Surrogate-model predictions

At the surrogate r2SCAN level, mobile interstitial F with charge -1 in zinc-blende ZnS shows a long-range migration barrier of 1.2 eV. According to ML-r2SCAN, Ti interstitial carrying total charge +1 in CdTe (zinc-blende) has a rate-limiting migration barrier of 1.03 eV. At the estimated r2SCAN level, W migration by the interstitial mechanism in Y3Al5O12 (Ia-3d) (garnet, charge +1) shows a migration barrier of 1.25 eV. At the ML-estimated r2SCAN level, P_O + V_O complex in the -1 charge state in Y2O3 (bixbyite) shows an energy barrier for diffusion (excluding formation) of 2.81 eV. According to ML-r2SCAN, the +3 state of As(i) in AlN (P63mc) (wurtzite) has a migration barrier of 1.63 eV. At the ML-r2SCAN level, vacancy-mediated La diffusion in ZnO (P63mc) (wurtzite, on Zn's site, paired with a vacancy of Zn, charge -1) shows an activation energy for migration of 1.77 eV. According to ML-r2SCAN, interstitial Re diffusion in HfO2 (P21/c) (monoclinic, charge +3) has a hopping barrier for long-range diffusion of 3.14 eV. According to ML-estimated HSE06, the 0 state of Mn on interstitial sites in 4H-SiC has a migration barrier of 2.53 eV. According to surrogate r2SCAN, interstitial Mo atoms in the +1 charge state in ZnTe (F-43m) (zinc-blende) has a migration barrier of 0.6 eV. According to ML-r2SCAN, the N_Ti-V_Ti pair in Ti (P63/mmc) (hcp) has a kinetic barrier to long-range diffusion of 1.43 eV. At the ML-r2SCAN level, Cr(Co) diffusing via V(Co) in fluorite-type CoSi2 shows a hopping barrier for long-range diffusion of 2.53 eV. At the estimated r2SCAN level, interstitially diffusing Ga, q = +3 in CaF2 (Fm-3m) (fluorite-type) shows a migration barrier of 1.88 eV. At the estimated r2SCAN level, Co in interstitial configuration in the 0 charge state in AlAs (F-43m) (zinc-blende) shows a rate-limiting migration barrier of 0.42 eV. At the ML-predicted r2SCAN level, W interstitial with charge +3 in Cu2O (Pn-3m) (cuprite) shows an energy barrier for diffusion (excluding formation) of 1.08 eV. According to ML-predicted HSE06, N_O with a neighbouring V_O in the +3 charge state in GeO2 (P3121) (α-quartz) has a migration enthalpy of 2.64 eV. According to ML-estimated HSE06, niobium migration by the vacancy mechanism in ZrO2 (P42/nmc) (tetragonal, on Zr's site, paired with a vacancy of Zr, charge -3) has a long-range migration barrier of 3.61 eV.